Compound, Space group, Theory, Remark, Estimated band gap [eV]
Si1 Ta1 Te1, P4/nmm, ML-rev-vdW-DF2, -, 0.00
B7 Co2 Ga3 Ti1, Immm, ML-r2SCAN, -, 0.00
YTa4AsRu2CN2, P1, ML-r2SCAN, -, 0.00
Ca1 Sb1 Se3 Y1, P2_1/m, ML-r2SCAN+rVV10, -, 0.38
Ba1 Hf1 S2 Se1, P-3c1, ML-r2SCAN+rVV10, -, 1.01
ordered Mg0.25Zn0.75TiO3, R3, ML-r2SCAN, -, 3.40
Ga5 La2 N8 Y1, P-1, ML-r2SCAN, -, 2.19
Fe25 Ga3 Sm2, P-1, ML-r2SCAN, 4f levels left out, 0.00
C1 Sb1 Sc1 Ti1, P-3m1, ML-r2SCAN, -, 0.00
Fe9 Ga6 Mn3 Ni10, R3m, ML-r2SCAN, -, 0.00
Al3 Cu2 Mg2 Pd1 Sc1, Amm2, ML-r2SCAN, -, 0.00
Al2 Fe1 O12 V3, C2/m, ML-r2SCAN+U, -, 2.03
Al2 Te2 Y7, Imm2, ML-r2SCAN+D4, -, 0.00
Hf1 N1 S1, P-3m1, ML-r2SCAN+rVV10, -, 0.00
Ba1 Ni3 Pt8 Sb2 Sn3, P4/mmm, ML-r2SCAN, -, 0.00
ordered GeBi4Te1.5Se1.5, Pmmn, ML-r2SCAN, -, 0.00
Cu4 Ni2 Zn5, Fmmm, ML-r2SCAN, -, 0.00
Ge7 N24 Sn5 Zn12, C2, ML-r2SCAN, -, 1.19
RbBeAs, P63/mmc, ML-r2SCAN+rVV10, -, 1.37
TiAu2O5, P-1, ML-r2SCAN+rVV10, -, 0.99
Y3CaCuCo3O12, Pm, ML-r2SCAN+U, -, 0.00
Si1 Sm1 Ti2, I4/mmm, ML-r2SCAN, 4f levels left out, 0.00
Ce4 Ga1 Ru3, P4/mmm, ML-r2SCAN, -, 0.00
C36H26N8, P-1, ML-r2SCAN+rVV10, -, 1.82